Machine-learning estimates, not calculations

## Cmcm CaAg(010) on top of R$\bar{3}$m MgB$_{9}$N(0001)
ML-r2SCAN+rVV10 results
remark: this method failed a lab check: work of separation
work of separation per unit area: 1.6 J/m2

## I4/mmm ZrH$_{2}$(101) on top of C2/c BiO$_{2}$(100)
ML-r2SCAN+rVV10 results
remark: this method failed a lab check: work of separation
work of separation per unit area: 2.5 J/m2

## Fm$\bar{3}$m Ni(100) on top of Pm$\bar{3}$n Mo$_{3}$Si(100)
ML-r2SCAN+rVV10 results
work of separation per unit area: 5.2 J/m2

## P6/mmm SrPd$_{5}$(0001) on top of P$\bar{3}$c1 Mg$_{4}$Nb$_{2}$O$_{9}$(0001)
ML-r2SCAN+rVV10 results
remark: this method failed a lab check: work of separation
work of separation per unit area: 1.3 J/m2

## R$\bar{3}$c Al$_{2}$O$_{3}$(01$\bar{1}$2) on top of Pnma Sr$_{2}$Si(100)
ML-r2SCAN+rVV10 results
work of separation per unit area: 1 J/m2

## P4$_{2}$/mnm CrO$_{2}$(101) on top of Pm$\bar{3}$m SrHg(110)
ML-r2SCAN+rVV10 results
work of separation per unit area: 2.5 J/m2

## P6$_{3}$/mmc Ru(0001) on top of Fm$\bar{3}$m Pb(110)
ML-r2SCAN+rVV10 results
work of separation per unit area: 2.5 J/m2

## P4/nmm SnO(001) on top of Pm$\bar{3}$m KHgF$_{3}$(110)
ML-r2SCAN+rVV10 results
work of separation per unit area: 1.1 J/m2

## Pmmn CrSBr(001) on top of Cmc2$_{1}$ Si$_{2}$N$_{2}$O(100)
ML-r2SCAN+rVV10 results
work of separation per unit area: 0.4 J/m2

## Pm$\bar{3}$m ScPd$_{3}$(110) on top of P4$_{2}$/mnm GeO$_{2}$(101)
ML-r2SCAN+rVV10 results
remark: this method failed a lab check: work of separation
work of separation per unit area: 2.8 J/m2

## Fm-3m Ir(110) on Pnma SrIn2O4(001)
ML-r2SCAN+rVV10 results
remark: this method failed a lab check: work of separation
work of separation per unit area: 2.1 J/m2

## P6$_{3}$/mcm Hf$_{5}$Si$_{3}$(10$\bar{1}$0) on top of R32 Ni$_{3}$S$_{2}$(01$\bar{1}$2)
ML-r2SCAN+rVV10 results
work of separation per unit area: 4.1 J/m2

## P4$_{1}$2$_{1}$2 SiO$_{2}$(100) on top of R$\bar{3}$c IrF$_{3}$(10$\bar{1}$4)
ML-r2SCAN+rVV10 results
work of separation per unit area: 2.5 J/m2

## Ni(111) on MoSi2(110) (molybdenum disilicide structure)
ML-r2SCAN+rVV10 results
remark: this method has passed no lab check, and failed one on pairs that react
interface separation energy: 4.4 J/m2

## Fm$\bar{3}$m Na$_{2}$O(110) on top of P2$_{1}$2$_{1}$2$_{1}$ Ag$_{2}$GeO$_{3}$(001)
ML-r2SCAN+rVV10 results
work of separation per unit area: 1.5 J/m2

## Al$_{3}$Sc(111) on top of VN(001)
ML-r2SCAN+rVV10 results
remark: this method has passed no lab check, and failed one on pairs that react
interface separation energy: 1.9 J/m2

## Fm$\bar{3}$m CoSi$_{2}$(110) on top of Cmcm Ta$_{3}$N$_{5}$(001)
ML-r2SCAN+rVV10 results
remark: this method failed a lab check: work of separation
work of separation per unit area: 2 J/m2

## P$\bar{6}$m2 WC(11$\bar{2}$0) on top of P4/mmm PdHg(110)
ML-r2SCAN+rVV10 results
work of separation per unit area: 2.6 J/m2

## Pt(001) on top of 4H-type SiC(10$\bar{1}$0)
ML-r2SCAN+rVV10 results
remark: this method failed its lab check
interface separation energy: 4 J/m2

## P2$_{1}$3 CoSi(110) on top of Pnma YF$_{3}$(010)
ML-r2SCAN+rVV10 results
remark: this method failed a lab check: work of separation
work of separation per unit area: 0.3 J/m2

## Pm-3m Ni3Si(111) on Pnma ThSe2(101)
ML-r2SCAN+rVV10 results
remark: this method failed a lab check: work of separation
work of separation per unit area: 1.7 J/m2

## I4/mcm CoSn2(101) on Fm-3m ScSb(100)
ML-r2SCAN+rVV10 results
work of separation per unit area: 1 J/m2

## I4/mcm Mo$_{2}$B(001) on top of Fm$\bar{3}$m ThO$_{2}$(110)
ML-r2SCAN+rVV10 results
remark: this method failed a lab check: work of separation
work of separation per unit area: 1.2 J/m2

## Fm$\bar{3}$m Co$_{2}$FeAl(111) on top of F$\bar{4}$3m ZnS(110)
ML-r2SCAN+rVV10 results
remark: this method failed a lab check: work of separation
work of separation per unit area: 1.8 J/m2